None of the values below was calculated or measured; each is a machine-learned estimate of what the named method would yield. Some random noise has been added.

For the defect-defect binding energy for the 1NN complex of Pd on the Si sublattice with a vacancy on the Si sublattice in SiO2 (P3221) (remark: all defects neutral), the ML-HSE06 value is about 3.1 eV.
With ML-r2SCAN, the relaxed work of separation for Ni(111) deposited over 1.0e15 atoms/cm² of S on matlockite-type LaOBr(001) (remark: not checked against measurements) is about 0.0 J/m2.
Question: For a complex of a single Cl adatom and the vanadium adatom at nearest-neighbour separation in monolayer WS2, what is the binding energy (cost of moving the two defects far apart, all species neutral) in ML-HSE06? Answer: 4.3 eV.
Q: What is the ML-r2SCAN segregation energy for one S atom in an interstitial position at the interface of amorphous Lu2O3 on Ge(001) (remark: an idealized interface; a learned potential made the glass)? A: -1.6 eV.
In this work, the pair binding strength (energy by which the neutral pair lies below its separate neutral constituents) for ZrSiO4 with the Pt_Zr substitutional defect sitting right next to interstitial Co at the ML-HSE06 level is about 5.1 eV.
Question: For the Bi-on-P substitution adjacent to Bi substituting for P in InP (F-43m), what is the neutral complex binding energy in ML-HSE06? Answer: 0.19 eV.
The ML-r2SCAN dopant segregation energy (best interface site relative to the semiconductor interior, negative if the interface is preferred) for the Yb/Si(111) interface with the Na_i defect (remark: an idealized interface) is -1.59 eV.
ML-r2SCAN+rVV10 predicts the work of adhesion (energy per area to part the interface into relaxed surfaces, leaving the impurity where the energy is lower) for the In(101)/TiSi-ended Mn5Si3-type Ti5Si3(10-11) stack with 7.4 atoms/nm² of H between the layers (remark: this method has passed no lab check, and failed one on pairs that react) to be about 1.53 J/m².
Using ML-HSE06, we find that the binding energy (drop in energy from two distant neutral defects to one neutral pair) for a defect pair in germanium with substitutional N on the Ge site next to interstitial Au is about 2.16 eV.
The entry for one Sc atom in an interstitial position at the interface of Ge(001) with an overlayer of Y (hcp) (remark: an idealized interface) records the ML-r2SCAN segregation energy (negative when the best interface site is more stable than a site inside the semiconductor) as -2.14 eV.
Note on an extra Fe atom between lattice sites at the boundary between Si(111) and a film of Pt (remark: an idealized interface): segregation energy (negative when the best interface site is more stable than a site inside the semiconductor) with ML-r2SCAN is -1.7 eV.
Modelling SiGe (F-43m) containing one F atom in place of a host Ge atom and one N atom in place of a host Si atom as nearest neighbours with ML-HSE06, one finds that the binding energy (cost of moving the two defects far apart, all species neutral) is 1.92 eV.
The entry for Cu at an interstitial site at an interface site in the EuSi2/Ge(110) stack (remark: an idealized interface) records the ML-r2SCAN best-site segregation energy (interface minus semiconductor interior) as -2.48 eV.
With exchange and correlation described by ML-r2SCAN+rVV10, the relaxed interfacial work of separation for the Pb(111)/Ti-ended 211 MAX-type Ti2AlC(0001) interface with a sheet density of 1.1e15 C atoms per cm² (remark: this method has passed no lab check, and failed one on pairs that react) is 1.1 J/m2.
